Within ML-r²SCAN with HSE06 band edges, Ge(111) contacted by Sc (remark: this method failed a lab check) is found to have a Schottky barrier to the conduction band of 0.33 eV.
Within ML-r²SCAN on a learned potential's paths, La migration by the vacancy mechanism in La4CuRhCl (C2/m) (path: the easiest) is found to have a migration barrier of 0.72 eV.
Within ML-r²SCAN, Ac3Ir2Ga (P4/mmm) is found to have a formation energy from the elements of -0.58 eV/atom.
Within ML-r²SCAN, a dilute Sc solute in Co (I-43m) is found to have an impurity solution energy relative to its pure element of -0.09 eV.
Within ML-r²SCAN, the (221) surface of Zr6IrCu5 (Cmmm) is found to have an E_surf of 1.75 J/m^2.
an orthorhombic Sr3As4(010)/hexagonal WSe2(0001) stack was studied in ML-r²SCAN+rVV10 (remark: this method failed a lab check), where its W_sep equals 0.36 J/m^2.
Within ML-r²SCAN, the (11-20) surface of Ca2Ga2O7(O2) (R32) is found to have an E_surf of 0.87 J/m^2.
Ba2La6Ge8Pd5Ru4 (P1) was studied in ML-r²SCAN, where its plasma energy equals 1.79 eV.
Within an ML model of a dielectric-dependent hybrid + SOC, the junction between SrSn0.25Ti0.75O3 and YScO3, (001) orientation, at the in-plane lattice constant of Ba0.5Pb0.5SnO3 (remark: this method failed a lab check) is found to have a VBM of SrSn0.25Ti0.75O3 relative to YScO3 of 0.13 eV.
The neutral selenium vacancy (V_Se) in La3SbSe6 (Cmc21) (Se-rich limit) was studied in ML-r²SCAN+rVV10, where its defect formation energy equals 1.99 eV.
BaCa2Ti2H14 (I4/mmm) was studied in ML-r²SCAN (remark: without LO-TO splitting), where its maximum zone-center phonon frequency (no LO-TO splitting) equals 1586 cm⁻¹.
the junction between SrTiO3 and Na0.5Ag0.5TaO3, (001) orientation, at the in-plane lattice constant of NdGaO3 was studied in an ML model of a dielectric-dependent hybrid + SOC (remark: this method failed a lab check), where its VBM of SrTiO3 relative to Na0.5Ag0.5TaO3 equals -0.35 eV.